Estimated by a model fitted to DFT

| compound | symmetry | case | method | migration barrier [eV] |
|---|---|---|---|---|
| HfO2 | Pca21 | W(i) migration, polar orthorhombic, 1+ charge state | ML-DFT (r2SCAN) | 2.54 |
| TiO2 | P42/mnm | Si(i) migration, rutile, 2+ charge state | surrogate DFT (r2SCAN) | 1.09 |
| Cu2O | Pn-3m | B migration by the interstitial mechanism, cuprite, charge -1 | ML-DFT (r2SCAN) | 1.12 |
| Si | Fd-3m | C(i) migration, diamond-cubic, 1- charge state | ML-predicted DFT (r2SCAN) | 0.55 |
| WS2 | P63/mmc | Li(i) migration, bulk 2H, 1+ charge state | surrogate DFT (r2SCAN) | 0.76 |
| ZrO2 | P21/c | diffusion of the Re(Zr)-V(Zr) complex, monoclinic, 1- charge state | surrogate hybrid DFT (HSE06) | 3.34 |
| ZnS | F-43m | diffusion of the Zr(Zn)-V(Zn) complex, zinc-blende, 2- charge state | ML-predicted DFT (r2SCAN) | 1.62 |
| BN | P63/mmc | Pt(i) migration, hexagonal, 2+ charge state | ML-estimated hybrid DFT (HSE06) | 0.54 |
| SiC | P63mc | Na migration by the vacancy mechanism, 4H, on C's site, paired with a vacancy of C, charge -1 | ML-DFT (r2SCAN) | 4.18 |
| ZnTe | F-43m | Ge(i) migration, zinc-blende, neutral charge state | ML-estimated DFT (r2SCAN) | 0.56 |
| CdTe | F-43m | Ba(i) migration, zinc-blende, 2+ charge state | surrogate hybrid DFT (HSE06) | 1.09 |
| SrTiO3 | I4/mcm | Mo(i) migration, tetragonal, 4+ charge state | estimated DFT (r2SCAN) | 2.48 |
| BAs | F-43m | diffusion of the Hf(B)-V(B) complex, zinc-blende, 4- charge state | ML-DFT (r2SCAN) | 3.68 |
| GaP | F-43m | Co(i) migration, zinc-blende, 1+ charge state | surrogate DFT (r2SCAN) | 0.69 |
| SiO2 | P3221 | diffusion of the As(O)-V(O) complex, α-quartz, 1- charge state | ML-predicted DFT (r2SCAN) | 4.62 |
| GeO2 | P42/mnm | Cu migration by the vacancy mechanism, rutile, on Ge's site, paired with a vacancy of Ge, charge -6 | surrogate hybrid DFT (HSE06) | 2.22 |
| TaC | Fm-3m | F migration by the interstitial mechanism, rock-salt | estimated DFT (r2SCAN) | 1.23 |
| ZnSe | F-43m | diffusion of the Fe(Zn)-V(Zn) complex, zinc-blende, neutral charge state | ML-estimated hybrid DFT (HSE06) | 1.47 |
| BeO | P63mc | Cr(i) migration, wurtzite, 3+ charge state | ML-estimated hybrid DFT (HSE06) | 2.06 |
| TiSi2 | Fddd | diffusion of the As(Ti)-V(Ti) complex, C54 | ML-estimated DFT (r2SCAN) | 3.75 |
| Al2O3 | C2/m | Au migration by the interstitial mechanism, θ-phase, charge +3 | surrogate DFT (r2SCAN) | 1.17 |
| InGaZnO4 | P2/m | He migration by the interstitial mechanism, ordered crystalline, charge +2 | surrogate DFT (r2SCAN) | 1.18 |
| NiSi | Pnma | diffusion of the Ga(Ni)-V(Ni) complex, orthorhombic | surrogate DFT (r2SCAN) | 2.45 |
| Ga2O3 | C2/m | diffusion of the Si(O)-V(O) complex, β-phase, neutral charge state | estimated DFT (r2SCAN) | 3.04 |
| Si2N2O | Cmc21 | Lu migration by the interstitial mechanism, orthorhombic, charge +3 | ML-estimated hybrid DFT (HSE06) | 1.41 |
| Y3Al5O12 | Ia-3d | S migration by the interstitial mechanism, garnet, charge +2 | ML-estimated DFT (r2SCAN) | 1.24 |
| GaN | P63mc | Re migration by the vacancy mechanism, wurtzite, on Ga's site, paired with a vacancy of Ga, charge -2 | surrogate hybrid DFT (HSE06) | 2.73 |
| YOF | R-3m | S migration by the interstitial mechanism, rhombohedral, charge -2 | estimated DFT (r2SCAN) | 1.65 |
| Ag | Fm-3m | diffusion of the In(Ag)-V(Ag) complex, fcc | surrogate DFT (r2SCAN) | 0.67 |
| MgO | Fm-3m | La migration by the vacancy mechanism, rock-salt, on Mg's site, paired with a vacancy of Mg, charge -1 | surrogate DFT (r2SCAN) | 2.93 |
| Sc2O3 | Ia-3 | interstitial vanadium diffusion, bixbyite, 3+ charge state | estimated hybrid DFT (HSE06) | 1.86 |
| SiGe | F-43m | Pd migration by the interstitial mechanism, ordered zinc-blende, charge +2 | ML-predicted DFT (r2SCAN) | 0.63 |